- Cs4Mg3H10 [Cmce], Sm on Mg's site: ML-HSE06 (remark: further charges may be stable; 4f levels left out) (0/1+) charge transition level above the VBM 3.0 eV